Machine-learning estimates, not calculations

theta-Al2O3 in C2/m, substitutional Lu impurity at the Al site complexed with vanadium at an interstitial site
functional: estimated HSE06
remark: shallow levels aren't counted
(0/−1) charge transition level above the VBM: 6.12 eV

monoclinic ZrO2 in P21/c, Na-on-Zr substitution next to the Cr_i defect
functional: ML-estimated HSE06
remark: shallow levels aren't counted
+2/0 charge-state transition energy above the VBM: 0.89 eV

monoclinic HfO2 in P21/c, 1NN complex of one Ti atom in place of a host Hf atom with Nb substituting for Hf
functional: ML-HSE06
binding energy (attraction positive) for Nb_Hf(+1) + Ti_Hf(0) → Nb_Hf–Ti_Hf(+1): 0.08 eV

zinc-blende ZnSe in F-43m, nearest-neighbor pair of silicon on the zinc site and a rhenium atom occupying a zinc site
functional: estimated HSE06
remark: shallow levels aren't counted
+1/0 ionization level above the VBM: 2.19 eV

4H-SiC, substitutional Ti on the Si site next to an interstitial Mn atom
functional: ML-estimated HSE06
remark: shallow levels aren't counted
ε(+2/+1) − E_V: 1.01 eV

β-Si3N4, complex of potassium substituting for silicon and interstitial sodium
functional: estimated HSE06
binding energy (positive if they attract) (Fermi level at the conduction band's bottom): 0.59 eV

zinc-blende SiGe in F-43m, Ge monovacancy as a nearest neighbour of the Al_Ge substitutional defect, an ordered alloy
functional: estimated HSE06
binding energy (positive if they attract) (Fermi level at the valence band's top): 0.66 eV

rhombohedral LaAlO3, carbon at a lanthanum site paired with substitutional tantalum on the aluminum sublattice
functional: ML-predicted HSE06
remark: shallow levels aren't counted
thermodynamic -3/-4 level above the valence band: 5.05 eV

GeO2 in P42/mnm, +1 state of Al_i, rutile
functional: ML-r2SCAN
activation energy for migration: 1.64 eV

wurtzite GaN in P63mc, P on Ga's site next to P on N's site
functional: ML-estimated HSE06
remark: shallow levels aren't counted
transition level above valence band (+2/0): 2.73 eV

Ga2O3, Si_O bound to a nearest-neighbour O vacancy carrying total charge +2, β-phase
functional: ML-HSE06
migration energy: 2.52 eV

diamond (C), complex of O on the C site and interstitial C
functional: ML-estimated HSE06
remark: shallow levels aren't counted
-1/-2 level relative to the VBM: 5.13 eV

In0.5Ga0.5As, with In and Ga in alternate (001) planes (the real alloy is mostly random), Ti_In-Y_Ga complex
functional: surrogate HSE06
binding energy (positive if they attract) (Fermi level at the valence band's top): 0.11 eV

zinc-blende InP in F-43m, interstitial Cu next to interstitial Li
functional: estimated HSE06
neutral complex dissociation energy: -0.19 eV

hafnon (HfSiO4), magnesium at a silicon site paired with interstitial hydrogen
functional: estimated HSE06
remark: shallow levels aren't counted
ε(+2/+1) above the valence band maximum: 0.36 eV

h-BN, interstitial Li atom directly beside substitutional Hf on the B site
functional: estimated HSE06
binding energy (positive if they attract) (Fermi level at the valence band's top): -0.32 eV